Rough figures, taken from calculations and perturbed at random.

The entry for B hopping between interstitial positions in hexagonal ZnO (P63mc, #186, wurtzite, +3 charge state) records the approximate HSE06 migration barrier in the (0 0 1) plane as about 1.12 eV.
We report the approximate PBE0 pairing energy (W_In•• + Vac_In′′′ -> (W_In–Vac_In)′, > 0 is attractive) for W on In's site next to a vacancy of In in InGaZnO4 (P2/m, an ordered alloy) as 2.5 eV.
The approximate HSE06 prediction for the migration barrier in the (0 0 1) plane of Ta hopping between interstitial positions in hexagonal GaN (P63mc, #186, wurtzite, +2 charge state, unpaired electrons: 1) is 1.4 eV.
The entry for an As-on-Ga antisite adjacent to a vacant Ga site in cubic GaAs (remark: As_Ga–v_Ga can rearrange into a lower defect) records the approximate r²SCAN acceptor ionization energy (0/−) as 0.0 eV.
As for Si-vacancy-assisted migration of Si-site Te in cubic SiC (F-43m, #216, 3C, neutral) (remark: r2SCAN's barrier changed by +0.47 eV from the smaller supercell to the larger, so it may not be converged in the cell's size; The program warned of excitonic_instability at the lowest form or on the highest hop, so an electronic state may not be the lowest; At the highest saddle the closed shell isn't the lowest electronic state), the energy of the highest-lying transition state in which the impurity atom moves with approximate r²SCAN comes out at about 3.82 eV.
The approximate HSE06 data give the metastable donor ionization energy (+/0) for Ge substituting for Ga adjacent to H in an interstitial position in alpha-GaN as about 1.71 eV.
